The numbers that follow are not calculations or measurements: all are machine-learned estimates of what the specified method would give. Some random noise has been added.

For reference, the ML-HSE06 hybrid DFT binding energy Eb (> 0 is attractive) for neutral defects for the Na-Sr pair (NaSi–SrSi) in diamond cubic silicon (Fd-3m) is 2.8 eV.
Q: What is the ML-HSE06 hybrid DFT interstitial detachment energy (cost of moving the added interstitial far from the cluster, all species neutral) for an interstitial chlorine atom trapped by the Te4V complex in diamond-cubic Ge (Fd-3m)? A: 0.56 eV.
Entry for an overlayer of tungsten(110) on hafnium oxide (210) (polar orthorhombic hafnia type) with chlorine at a dose of 3.5e14 cm^-2 at the buried interface (remark: not checked against measurements): ML-r2SCAN meta-GGA work of separation after relaxation = 0.1 J/m2.
Applied to tungsten(110) on rhombohedral trifluoride-type aluminum fluoride (01-12) with fluorine at 9.7 atoms per nm² between them (remark: this method failed a lab check: a work of adhesion's change between two substrates), ML-r²SCAN+rVV10 gives the work of adhesion (energy per area to part the interface into relaxed surfaces, leaving the impurity where the energy is lower) as 1.1 J/m2.
At the ML-HSE06 hybrid DFT level, the binding energy (positive if they attract) (between neutral defects) for the C-Ag pair (C_Ge–Ag_Ge) in zinc blende Si0.5Ge0.5 (F-43m, #216, ordered mixed crystal) is 0.3 eV.
For a system consisting of carbon at an interstitial site sitting between the titanium film and the germanium(110) surface (remark: an idealized interface), the ML-r2SCAN meta-GGA dopant segregation energy (positive if the dopant prefers the semiconductor interior to every interface site) is -4.80 eV.
The value we adopt for the ML-HSE06 hybrid DFT binding energy (positive if they attract) (between neutral defects) of the complex formed by selenium on a lattice site and titanium on a lattice site in Si is 1.5 eV.
As for the W_i defect located at the silicon(001)/amorphous Zr0.9Al0.1O1.95 boundary (remark: an idealized interface; a learned potential made the glass), the energy of segregation (dopant at the optimal interface site minus dopant in the semiconductor) with ML-r2SCAN meta-GGA comes out at 0.2 eV.
The short answer is that the ML-r2SCAN meta-GGA work of separation after relaxation for titanium nitride (001) in contact with N-ended ε-Fe2N-type ditantalum nitride (-12-11) across an interface containing oxygen at 11.8 atoms per nm² (remark: not checked against measurements) is 1.5 J/m2.
The ML-r²SCAN+rVV10 data give the separation energy per unit area (after relaxation, impurity kept on the side that minimizes the energy) for the nickel(001)/zirconia(-111) (baddeleyite type) boundary decorated with 2.3 hydrogen atoms per square nanometre (remark: this method failed a lab check: a work of adhesion's change between two substrates) as 1.37 J/m2.
When Cr on Ge's site next to interstitial C in zinc-blende SiGe (F-43m, an ordered alloy) is treated with ML-HSE06 hybrid DFT, the binding energy (energy released on pairing) for neutral defects is about 2.6 eV.
For the interface between platinum(001) and matlockite-type bismuth oxychloride (001) containing magnesium at a dose of 1.3e15 cm^-2 (remark: not checked against measurements), the ML-r2SCAN meta-GGA relaxed separation work (lower of the values for leaving the impurity on the film or on the substrate) is 0.5 J/m2.
For Br on N's site next to interstitial Fe in h-BN (P63/mmc), ML-HSE06 hybrid DFT gives the binding energy (positive if they attract) (between neutral defects) as about 2.39 eV.
System: monazite-type lanthanum phosphate (010) covered first with hydrogen at a coverage of 0.88 ML and then with antimony(0001) (remark: this method failed a lab check: a work of adhesion's change between two substrates); functional: ML-r²SCAN+rVV10; relaxed work of separation (cost per unit area of detaching the film, with the impurity on the more favourable face): about 0.3 J/m2.
Using ML-r2SCAN meta-GGA, we find that the interfacial work of separation for the bismuth(0001)/monoclinic tungsten trioxide-type tungsten trioxide (001) junction incorporating 11.1 atoms of oxygen per square nanometre (remark: not checked against measurements) is 0.0 J/m2.
Within the ML-HSE06 hybrid DFT approximation, the E_b (> 0 is attractive) for neutral defects for a Si vacancy complexed with vanadium in an interstitial position in silicon-I takes the value 2.9 eV.
